Surrogate-model predictions

formula	case	functional	remark	result
ferroelectric orthorhombic hafnium oxide	potassium substituting for hafnium complexed with hafnium on the oxygen site	estimated HSE	shallow levels aren't counted	(+1/−1) transition level above the valence band 3.87 eV
4H-silicon carbide	copper interstitial complexed with sulfur substituting for carbon	ML-estimated HSE	shallow levels aren't counted	(+1/0) donor level above the valence band 2.92 eV